Estimated by a model fitted to DFT

* zinc-blende ZnS in F-43m, (Ge_Zn + Cu_i) complex: ML-estimated DFT-HSE06 binding energy (positive if they attract) (Ge_Zn(+2) + Cu_i(+1) → Ge_Zn–Cu_i(+3)) -0.85 eV